Calculated results with some random noise added

We ran approximate HSE06 on Mg at a Ga site next to a F atom at an interstitial site in wurtzite GaN (remark: Mg_Ga–F_i can rearrange into a lower defect; F_i can rearrange into a lower defect) and found that its complex binding energy, Mg_Ga(-1) + F_i(+1) → Mg_Ga–F_i(0) is 0.94 eV.
When S on O's site in monoclinic HfO2 (P21/c) is calculated with approximate HSE06, the +4/+2 thermodynamic level (from VBM) is 2 eV.
When a vacancy of C next to a vacancy of C in 4H-SiC is calculated with approximate HSE06, the binding energy (attraction positive) for v_C(-1) + v_C(-1) → v_C–v_C(-2) is 2.06 eV.
When a nearest-neighbor pair of a H_i interstitial and a V_S vacancy in zinc-blende ZnS (F-43m) is calculated with approximate HSE06, the transition level above valence band (+3/+1) is 0.72 eV.